Estimated by a model fitted to DFT

Calculations on Crᵢ diffusion in silicon carbide (SiC) (F4̄3m, cubic) (3C, q=0) with estimated DFT (r2SCAN) yield a migration barrier of 3.21 eV.
With ML-estimated DFT (r2SCAN), we obtain for Geᵢ diffusion in aluminium oxide (Al₂O₃) (R3̄c, rhombohedral) (corundum, q=+2) a migration barrier of 2.46 eV.